Machine-learning estimates, not calculations

At the estimated r²SCAN+rVV10 level, the β-W (100)/Ba2ZrS4 (001) interface (remark: this method failed a lab check: work of separation) shows a work of separation of 2.1 J/m². According to estimated r²SCAN+rVV10, the platinum diphosphide (100)/Ba2ZnO3 (001) interface has a work of separation of 1.4 J/m².